ML estimates for known or invented materials (not simulated directly).

1. ScNb2P (space group P42/mmc): ML-r2SCAN ρ(300 K) 70 μΩ-cm
2. non-crystalline (SiO2)0.675(K2O)0.245(B2O3)0.079: ML-r2SCAN with HSE06's shift (remark: a learned potential made the glass; this method failed a lab check) predicted band gap energy by the Tauc method 6.05 eV
3. Bi3Ga5O12 (space group Ia-3d, no. 230), silver interstitial: an ML model of the study of a defect (r2SCAN, against HSE06's band edges) (remark: further charges may be stable) formation energy of the defect with the Fermi level at mid-gap, under growth conditions that favour it 4.54 eV
4. F-43m GaAs(111)B on P6322 BaAl2O4(0001): ML-r2SCAN+rVV10 with HSE06 band edges valence band step from BaAl2O4 to GaAs 3.20 eV
5. Si(111)–TaAl3 interface, with Y segregated at the interface: ML-r2SCAN interfacial energy per unit area (γ_int) 0.76 J m⁻²
6. a-SiO2/(Ce,Po)Ox/a-HfO2 (Ce:Po = 50:50 in the interlayer): ML-r2SCAN (remark: a learned potential made the glass; this method failed a lab check; the HfO2 is largely crystalline) Vth change -0.709 V
7. YF3·6H2O (space group R-3c, no. 167): ML-HSE06 predicted bandgap 7.64 eV
8. non-crystalline (ZrO2)0.693(La2O3)0.196(Al2O3)0.111: ML-r2SCAN+rVV10 (remark: a learned potential made the glass) energy of formation -3.64 eV per atom
9. SrMgIn2O5 (space group Cmcm, no. 63): ML-r2SCAN rigidity modulus 68 GPa
10. BaLaAu2Sb2 (space group P6_3/mmc, no. 194), (21-30) surface: ML-r2SCAN H adsorption energy (r2SCAN) -0.32 eV
11. RbAgH3 (space group I4/mmm, no. 139): ML-r2SCAN+rVV10 CBM effective mass 0.34 m_e
12. Y5Ho10Mg12Se3 (space group I4/mmm, no. 139): ML-r2SCAN bulk modulus B 49.0 GPa